Q: What does ML-r²SCAN on a learned potential's paths give for v_{O} migration in cubic Ca2AlNbO6 [Fm-3m] (ion charge: -2, path: the easiest)?
A: The migration barrier is 0.74 eV.

Q: What does ML-r²SCAN on a learned potential's paths give for v_{Ga} migration in cubic TiFePdGa [F-43m] (path: the easiest)?
A: The migration barrier is 1.33 eV.

Q: What does ML-r²SCAN on a learned potential's paths give for v_{Li} migration in tetragonal Li2CoSnS4 [I-42m] (ion charge: 1, path: the easiest)?
A: The migration barrier is 0.76 eV.

Task: estimate the ML-HSE06 on a learned potential's paths result for migration of the Ni interstitial in orthorhombic NiO [Pmn21] (ion charge: 2, path: the easiest).
Answer: migration barrier 0.81 eV

Q: What does ML-r²SCAN+U on a learned potential's paths give for v_{Ni} migration in monoclinic Ni3(AsO4)2 [P21/c] (ion charge: 2, path: the easiest)?
A: The migration barrier is 1.45 eV.

Q: What does ML-HSE06 on a learned potential's paths give for v_{Au} migration in tetragonal Au2ZrMnO6 [I4mm] (ion charge: 2, path: the easiest)?
A: The migration barrier is 1.49 eV.

Task: estimate the ML-r²SCAN+rVV10 on a learned potential's paths result for migration of the Se interstitial in cubic ZnSe [F-43m] (path: the easiest).
Answer: migration barrier 0.21 eV

Q: What does ML-HSE06 on a learned potential's paths give for v_{Lu} migration in monoclinic Lu6Ge4O17 [P2/c] (ion charge: 3, path: the easiest)?
A: The migration barrier is 1.75 eV.

Q: What does ML-r²SCAN on a learned potential's paths give for v_{P} migration in cubic P [Fm-3m] (path: the easiest)?
A: The migration barrier is 0.78 eV.

Q: What does ML-r²SCAN on a learned potential's paths give for v_{O} migration in monoclinic LuYO2(O2) [Cm] (ion charge: -2, path: the easiest)?
A: The migration barrier is 1.04 eV.

Q: What does ML-r²SCAN+rVV10 on a learned potential's paths give for v_{Te} migration in monoclinic Zr6Ag10Te9 [C2/m] (path: the easiest)?
A: The migration barrier is 1.26 eV.

Task: estimate the ML-r²SCAN on a learned potential's paths result for Mn migration by the vacancy mechanism in ZnMnO2 [Cm] (charge: 1, path: the easiest).
Answer: migration barrier 0.90 eV